These calculated values have been blurred a little, so none is exact

alpha-Al2O3 (space group R-3c), La on Al's site next to interstitial Cu by approximate HSE (remark: the host may rearrange around La_Al–Cu_i(-1)) => (1+/1-) CTL above the VBM 6.9 eV
ordered Hf0.5Zr0.5O2 (space group Pc), tantalum–yttrium complex (Ta_Hf–Y_Zr), ordered arrangement of the alloy atoms by approximate HSE => (0/1-) CTL below the CBM 1.15 eV
aluminum nitride, beryllium–vacancy complex (Be_Al–Vac_N) by approximate HSE => pair binding energy (> 0 is attractive) for Be_Al⁰ + Vac_N²⁺ ⇌ (Be_Al–Vac_N)²⁺ 2.77 eV
diamond (carbon), magnesium at a substitutional site (Mg_C) by approximate HSE => (1-/2-) CTL below the CBM 2.07 eV
rhombohedral lanthanum aluminate (space group R-3c), magnesium–vacancy complex (Mg_Al–Vac_Al) by approximate HSE (remark: the host may rearrange around v_Al(-1)) => pair binding energy (> 0 is attractive) for Mg_Al¹⁻ + Vac_Al¹⁻ ⇌ (Mg_Al–Vac_Al)²⁻ 0.13 eV
tetragonal rutile tin dioxide, niobium–vacancy complex (Nb_Sn–Vac_Sn) by approximate HSE (remark: Nb_Sn–v_Sn can rearrange into a lower defect; v_Sn(-4) may not be converged; v_Sn can rearrange into a lower defect) => pair binding energy (> 0 is attractive) for Nb_Sn¹⁺ + Vac_Sn⁴⁻ ⇌ (Nb_Sn–Vac_Sn)³⁻ 3.31 eV
polar orthorhombic hafnium oxide, W_i migration, charge state +6 by approximate HSE => barrier to migration in the [0 0 1] direction 1.95 eV
zinc-blende Si0.5Ge0.5 (space group F-43m), phosphorus–phosphorus complex (P_Ge–P_Ge), ordered arrangement of the alloy atoms by approximate HSE (remark: P_Ge–P_Ge can rearrange into a lower defect) => pair binding energy (> 0 is attractive) for P_Ge¹⁺ + P_Ge¹⁺ ⇌ (P_Ge–P_Ge)²⁺ -0.59 eV
GeO2 (space group P42/mnm), Sb migration by the interstitial mechanism, rutile, charge +5 by approximate r²SCAN => barrier to migration in the [0 1 0] direction 2.69 eV
cadmium telluride, arsenic–phosphorus complex (As_Te–P_Te) by approximate HSE => pair binding energy (> 0 is attractive) for neutral pair from neutral constituents 0.57 eV
antiferrodistortive strontium titanate, sodium–scandium complex (Na_Sr–Sc_Ti) by approximate HSE (remark: sensitive to the host's soft mode; the perfect host can distort, which the reference lacks; the host may rearrange around Na_Sr–Sc_Ti(0)) => pair binding energy (> 0 is attractive) for neutral pair from neutral constituents 0.38 eV
β-Ga2O3 (space group C2/m), Al on Ga's site next to N on O's site by approximate HSE (remark: Al_Ga–N_O(+3) has rearranged away from the named sites) => pair binding energy (> 0 is attractive) for Al_Ga⁰ + N_O³⁺ ⇌ (Al_Ga–N_O)³⁺ -0.19 eV
4H-silicon carbide, magnesium–carbon complex (Mg_Si–C_i) by approximate HSE (remark: Mg_Si–C_i can rearrange into a lower defect) => donor ionization energy (1+/0) 2.25 eV
gallium nitride, beryllium–iron complex (Be_Ga–Fe_Ga) by approximate HSE => pair binding energy (> 0 is attractive) for Be_Ga¹⁻ + Fe_Ga⁰ ⇌ (Be_Ga–Fe_Ga)¹⁻ -0.15 eV
germanium, vacancy-assisted diffusion of substitutional boron on germanium sites, charge state -1 by approximate r²SCAN (remark: At the lowest form or the saddle a carrier is only weakly bound, and spreads over much of the supercell) => barrier to long-range migration in three dimensions 2.22 eV
zinc-blende boron nitride, vacancy-assisted diffusion of substitutional fluorine on nitrogen sites, charge state +3 by approximate HSE (remark: The guest and the vacancy have formal charges of one sign, so they may repel, and be kept together only by the definition) => barrier to long-range migration in three dimensions 5.79 eV
cubic yttrium oxide (space group Ia-3), silicon atom occupying an yttrium lattice site (Si_Y) by approximate HSE => (1+/1-) CTL above the VBM 4.7 eV
zircon-type ZrSiO4, yttrium atom occupying a zirconium lattice site (Y_Zr) by approximate HSE => acceptor ionization energy (0/1-) 0.41 eV
monoclinic zirconia, niobium atom occupying a zirconium lattice site (Nb_Zr) by approximate HSE => (1+/0) CTL above the VBM 3.96 eV
anatase titanium dioxide, vacancy-assisted diffusion of substitutional yttrium on titanium sites, charge state -5 by approximate r²SCAN (remark: The guest and the vacancy have formal charges of one sign, so they may repel, and be kept together only by the definition) => barrier to migration in the [0 1 0] direction 2.33 eV
cubic BAs (space group F-43m), Si on As's site next to a vacancy of As by approximate HSE (remark: Si_As–v_As(-2) can rearrange into a lower defect; v_As(-1) can rearrange into a lower defect) => pair binding energy (> 0 is attractive) for n-type limit, EF = Ec -0.15 eV
α-quartz silica (space group P3_221), gallium–gallium complex (Ga_Si–Ga_Si) by approximate HSE => acceptor ionization energy (0/1-) 1.33 eV
MgO (space group Fm-3m), F on O's site next to Ti on Mg's site by approximate HSE (remark: at or just beyond a band edge in HSE06) => (0/1-) CTL below the CBM -0.17 eV
ordered zinc-blende In0.5Ga0.5As, vacancy-assisted diffusion of substitutional phosphorus on arsenic sites, charge state +1 by approximate HSE => migration energy for two-dimensional diffusion in the (0 0 1) plane 2.84 eV